Estimated by a model fitted to DFT

When Cs₂O(101̄4) deposited on Nb₂Se₉(001) is calculated with ML-estimated r2SCAN+rVV10, the work of interfacial separation is 0.5 J m⁻².
When Cu(111) deposited on zircon-type YVO₄(110) is calculated with ML-estimated r2SCAN+rVV10 (remark: this method failed a lab check: a work of adhesion's change between two substrates), the work of separation (WoS) is 0.7 J m⁻².
We ran ML-estimated r2SCAN+rVV10 on R-3m CuCrO2(01-12) on Pm-3m KZnF3(110) and found that its work of interfacial separation is 0.8 J m⁻².
We ran ML-estimated r2SCAN+rVV10 on Li(110) deposited on NbGe₂(0001) and found that its work of interfacial separation is 2 J m⁻².
We ran ML-estimated r2SCAN+rVV10 on W(110) deposited on WSi-terminated W5Si3-type W₅Si₃(110) (remark: this method has passed no lab check, and failed one on pairs that react) and found that its work of separation (WoS) is 5.1 J m⁻².
When Ce(001) deposited on FeB-type ZrSi(210) is calculated with ML-estimated r2SCAN+rVV10 (remark: this method has passed no lab check, and failed one on pairs that react), the work of separation (WoS) is 2.3 J m⁻².
We ran ML-estimated r2SCAN+rVV10 on CeO₂(110) deposited on AlN(101̄0) and found that its work of interfacial separation is 1.9 J m⁻².
When ZrMo₂(110) deposited on Ti₃AlC₂(0001) is calculated with ML-estimated r2SCAN+rVV10, the work of interfacial separation is 4 J m⁻².
We ran ML-estimated r2SCAN+rVV10 on YFeO₃(110) deposited on GdScO₃(110) and found that its work of interfacial separation is 4 J m⁻².
When Imm2 Cu2SnTe3(101) on Fddd TiSi2(010) is calculated with ML-estimated r2SCAN+rVV10, the work of interfacial separation is 1.3 J m⁻².
We ran ML-estimated r2SCAN+rVV10 on Fd-3m LaPt2(110) on F-43m VFeSb(110) (remark: this method failed a lab check: work of separation) and found that its work of interfacial separation is 2.8 J m⁻².
When Hf₃Si₂(100) deposited on CuInS₂(101) is calculated with ML-estimated r2SCAN+rVV10 (remark: this method failed a lab check: work of separation), the work of interfacial separation is 2.7 J m⁻².
We ran ML-estimated r2SCAN+rVV10 on Ti₂AlN(101̄0) deposited on tetragonal GeO₂(100) (remark: this method failed a lab check: work of separation) and found that its work of interfacial separation is 2.3 J m⁻².
When P63/mmc MnBi(10-10) on Cmc21 Mg2PN3(100) is calculated with ML-estimated r2SCAN+rVV10 (remark: this method failed a lab check: work of separation), the work of interfacial separation is 0.4 J m⁻².
We ran ML-estimated r2SCAN+rVV10 on SrPd₅(112̄1) deposited on BaMoO₃(111) and found that its work of interfacial separation is 2.8 J m⁻².
We ran ML-estimated r2SCAN+rVV10 on cubic CdSe(110) deposited on tetragonal PbTiO₃(210) and found that its work of interfacial separation is 0.7 J m⁻².
We ran ML-estimated r2SCAN+rVV10 on ZnCl₂(100) deposited on LaCuO₂(011̄2) and found that its work of interfacial separation is 1.1 J m⁻².
We ran ML-estimated r2SCAN+rVV10 on Fm-3m MgS(100) on P63mc ZnO(10-10) and found that its work of interfacial separation is 1 J m⁻².
We ran ML-estimated r2SCAN+rVV10 on Lu(0001) deposited on tetragonal HfO₂(001) (remark: this method failed a lab check: work of separation) and found that its work of interfacial separation is 2.3 J m⁻².
We ran ML-estimated r2SCAN+rVV10 on Hf₂S(0001) deposited on Ni₃Se₂(011̄2) and found that its work of interfacial separation is 3.4 J m⁻².
We ran ML-estimated r2SCAN+rVV10 on Pd₅B₂(100) deposited on InS(010) (remark: this method failed a lab check: work of separation) and found that its work of interfacial separation is 1.7 J m⁻².
We ran ML-estimated r2SCAN+rVV10 on SrMg(110) deposited on Co₂FeAl(110) and found that its work of interfacial separation is 2.3 J m⁻².
We ran ML-estimated r2SCAN+rVV10 on P21/c Bi2O3(010) on P-3m1 TiS2(0001) and found that its work of interfacial separation is 0.3 J m⁻².
We ran ML-estimated r2SCAN+rVV10 on TaN(101̄0) [P6̄2m] deposited on ferroelectric orthorhombic HfO₂(100) (remark: this method failed a lab check: work of separation) and found that its work of interfacial separation is 3 J m⁻².